# Values estimated by a neural network for known or invented materials (not simulated directly)

crystal	space group	theory	shear modulus [GPa]
CuSc2O4	P4_122	ML-r2SCAN+U	63